Rough figures, taken from calculations and perturbed at random.

Based on approximate HSE, the binding energy (positive if they attract) (between neutral defects) for the (Pt_Si–Na_i) defect complex in diamond cubic silicon is estimated at about 0.47 eV.
Evaluating the binding energy (positive if they attract) (between neutral defects) for the (O_P–Te_P) defect complex in cubic gallium phosphide (remark: the host may rearrange around O_P–Te_P(0)) with approximate HSE gives 1.9 eV.
Based on approximate HSE, the binding energy (positive if they attract) (between neutral defects) for the (La_Al–Mg_Al) defect complex in α-alumina (R-3c, no. 167) is estimated at about 0.76 eV.
The short answer is that the approximate HSE binding energy (positive if they attract) (between neutral defects) for the (Mg_Ga–Mg_Ga) defect complex in wurtzite gallium nitride is 0.29 eV.
Estimated binding energy (positive if they attract) (between neutral defects) for the (Sc_Ga–F_i) defect complex in wurtzite gallium nitride (P6_3mc, no. 186) (remark: Sc_Ga–F_i can rearrange into a lower defect; F_i can rearrange into a lower defect) (approximate HSE): about 1.15 eV.
In the case of the (Hf_Si–V_O) defect complex in α-quartz silica (P3_221, no. 154), the binding energy (positive if they attract) (between neutral defects) from approximate HSE is about -0.1 eV.
The binding energy (positive if they attract) (between neutral defects) that approximate HSE assigns to Sc on Ti's site next to a vacancy of O in tetragonal SrTiO3 (I4/mcm) (remark: sensitive to the host's soft mode; the perfect host can distort, which the reference lacks) is about 2.7 eV.
Note that the approximate HSE binding energy (positive if they attract) (between neutral defects) for the (F_O–La_Sr) defect complex in tetragonal strontium titanate (I4/mcm, no. 140) (remark: sensitive to the host's soft mode; the perfect host can distort, which the reference lacks) is -0.16 eV.
For Ti on Hf's site next to a vacancy of O in monoclinic HfO2 (P21/c), the binding energy (positive if they attract) (between neutral defects) expected from approximate HSE is about 0.86 eV.
The approximate HSE result for the binding energy (positive if they attract) (between neutral defects) of the (Al_Zn–Cl_Te) defect complex in zincblende zinc telluride (remark: the host may rearrange around Al_Zn–Cl_Te(0); Al_Zn–Cl_Te can rearrange into a lower defect) is about 1.2 eV.
The binding energy (positive if they attract) (between neutral defects) for the (Se_P–Si_In) defect complex in cubic indium phosphide (F-43m, no. 216), according to approximate HSE, is -0.77 eV.
The approximate HSE binding energy (positive if they attract) (between neutral defects) for the (F_i–H_i) defect complex in cubic calcium fluoride is 6.27 eV.
Our approximate HSE estimate of the binding energy (positive if they attract) (between neutral defects) for the (C_O–Cl_O) defect complex in monoclinic zirconia (P2_1/c, no. 14) (remark: a level of C_O–Cl_O may be missing) is 2.53 eV.
For the (As_C–Mg_C) defect complex in carbon (Fd-3m, no. 227), we find the approximate HSE binding energy (positive if they attract) (between neutral defects) to be 5.37 eV.
In approximate HSE, the binding energy (positive if they attract) (between neutral defects) associated with the (N_Se–V_Se) defect complex in 2H-tungsten diselenide (P6_3/mmc, no. 194) is 0.26 eV.
Our approximate HSE estimate of the binding energy (positive if they attract) (between neutral defects) for Si on Al's site next to a vacancy of As in zinc-blende AlAs (F-43m) (remark: Si_Al–v_As can rearrange into a lower defect) is 1.33 eV.
